Surrogate-model predictions

At the ML-predicted r²SCAN+rVV10 level, Nb5Se4 (100) [I4/m]/NbP (101) [I4_1md] shows an interfacial work of separation of 1.86 J/m^2. At the ML-predicted r²SCAN+rVV10 level, LiZn (110) [Fd-3m]/Ru (0001) [P6_3/mmc] shows an interfacial work of separation of 3.62 J/m^2. At the ML-predicted r²SCAN+rVV10 level, NiSb (10-11) [P6_3/mmc]/NiAs (10-10) [P6_3/mmc] shows an interfacial work of separation of 2 J/m^2. At the ML-predicted r²SCAN+rVV10 level, Cu3Au (100) [Pm-3m]/YSi2 (001) [I4_1/amd] shows an interfacial work of separation of 2.92 J/m^2. According to ML-predicted r²SCAN+rVV10, TiC (100) [Fm-3m]/Co2AlSi2 (11-20) [P-3m1] has an interfacial work of separation of 2.4 J/m^2. At the ML-predicted r²SCAN+rVV10 level, SrPd5 (10-10) [P6/mmm]/Ca3VN3 (001) [Cmcm] (remark: this method failed a lab check: work of separation) shows an interfacial work of separation of 2.83 J/m^2. At the ML-predicted r²SCAN+rVV10 level, HfTe2 (0001) [P-3m1]/NiGe (011) [Pnma] shows an interfacial work of separation of 0.54 J/m^2. At the ML-predicted r²SCAN+rVV10 level, V6Si5 (110) [Ibam]/Li2PdO2 (001) [Immm] (remark: this method failed a lab check: work of separation) shows an interfacial work of separation of 1.18 J/m^2. According to ML-predicted r²SCAN+rVV10, Co2MnSn (100) [Fm-3m]/SiGe (110) [F-43m] (remark: this method failed a lab check: work of separation) has an interfacial work of separation of 3.47 J/m^2. At the ML-predicted r²SCAN+rVV10 level, MgMoN2 (0001) [P6_3/mmc]/RbO (011) [Immm] shows an interfacial work of separation of 0.75 J/m^2. At the ML-predicted r²SCAN+rVV10 level, ZrSi (001) [Cmcm]/BaBr2 (100) [Pnma] (remark: this method failed a lab check: work of separation) shows an interfacial work of separation of 0.8 J/m^2. According to ML-predicted r²SCAN+rVV10, Ti3O (0001) [P-31c]/Bi2GeTe4 (0001) [R-3m] (remark: this method failed a lab check: work of separation) has an interfacial work of separation of 1.9 J/m^2. According to ML-predicted r²SCAN+rVV10, PtGeSe (010) [Pca2_1]/OsP2 (101) [Pnnm] has an interfacial work of separation of 2.24 J/m^2. At the ML-predicted r²SCAN+rVV10 level, Mg(0001) on LiCl(110) (rock salt structure) (remark: this method failed a lab check: a work of adhesion's change between two substrates) shows an interfacial work of separation of 0.3 J/m^2. At the ML-predicted r²SCAN+rVV10 level, LaGa2 (10-12) [P6/mmm]/NbN (10-10) [P-6m2] shows an interfacial work of separation of 1.87 J/m^2. According to ML-predicted r²SCAN+rVV10, Nb3S4 (10-10) [P6_3/m]/CuInO2 (11-20) [R-3m] (remark: this method failed a lab check: work of separation) has an interfacial work of separation of 1.59 J/m^2.